Machine-learning estimates, not calculations

Within ML-estimated r2SCAN, the Sr–vacancy pair moving on the Al sublattice in aluminum nitride (P63mc) (wurtzite, 4- charge state) is found to have a migration barrier of 2.87 eV.
Within ML-HSE06, the P–vacancy pair moving on the Zn sublattice in zinc oxide (P63mc) (wurtzite, 1+ charge state) is found to have a migration barrier of 2.87 eV.
Migration of the Te interstitial in lithium tantalate (R3c) (rhombohedral, 6+ charge state) was studied in estimated HSE06, where its migration barrier equals 4.22 eV.
Within ML-predicted HSE06, migration of the W interstitial in yttria (Ia-3) (bixbyite, 3+ charge state) is found to have a migration barrier of 2.34 eV.
Migration of the Zn interstitial in carbon (Fd-3m) (diamond-cubic, neutral charge state) was studied in surrogate HSE06, where its migration barrier equals 3.07 eV.
Migration of the Ta interstitial in zirconium dioxide (P21/c) (monoclinic, 1+ charge state) was studied in surrogate HSE06, where its migration barrier equals 2.73 eV.
Within surrogate HSE06, the W–vacancy pair moving on the Sc sublattice in scandia (Ia-3) (bixbyite, 2- charge state) is found to have a migration barrier of 3.09 eV.
Within ML-predicted r2SCAN, migration of the Pd interstitial in hafnium silicate (I41/amd) (zircon-type, 1+ charge state) is found to have a migration barrier of 0.52 eV.
Migration of the Cl interstitial in indium(III) oxide (Ia-3) (bixbyite, 3+ charge state) was studied in ML-predicted HSE06, where its migration barrier equals 1.67 eV.
Within ML-predicted r2SCAN, migration of the Pd interstitial in silica (P3221) (α-quartz, 2+ charge state) is found to have a migration barrier of 0.46 eV.
Migration of the Si interstitial in IGZO (P2/m) (ordered crystalline, 2+ charge state) was studied in estimated HSE06, where its migration barrier equals 1.36 eV.
Within surrogate r2SCAN, the Si–vacancy pair moving on the Te sublattice in cadmium telluride (F-43m) (zinc-blende, 2- charge state) is found to have a migration barrier of 1.73 eV.
The N–vacancy pair moving on the O sublattice in hafnia (Pca21) (polar orthorhombic, 3+ charge state) was studied in estimated HSE06, where its migration barrier equals 1.17 eV.
Within ML-predicted r2SCAN, Nb migration by the interstitial mechanism in Si (Fd-3m) (diamond-cubic, charge +3) is found to have a migration barrier of 1.58 eV.
Migration of the Sr interstitial in gallium(III) oxide (C2/m) (β-phase, 2+ charge state) was studied in ML-predicted r2SCAN, where its migration barrier equals 0.78 eV.
Within ML-estimated HSE06, migration of the I interstitial in silicon nitride (P63/m) (β-phase, 1- charge state) is found to have a migration barrier of 0.08 eV.